crystal; space group; case; theory; E_vac − EF [eV]
MgZn2Ga; Cmcm; (130) surface; ML-r²SCAN; 4.09
ScNb2Mn9; R-3m; (01-18) surface; ML-r²SCAN; 3.94
Mg2Pd5Te; Pbam; (110) surface plane; ML-r²SCAN; 4.35
Hf2Cr3Te; Pnnm; (011) surface plane; ML-r²SCAN+rVV10; 3.73
Pd2NiAl4Ge2; I4/mmm; (101) surface; ML-r²SCAN; 4.56
Ta2V3Si; P63/mmc; (10-10) surface; ML-r²SCAN; 4.40
BaCa2RhO5; Immm; (001) surface plane; ML-r²SCAN; 2.34
TlZr2S4; P21/m; (100) surface plane; ML-r²SCAN; 3.27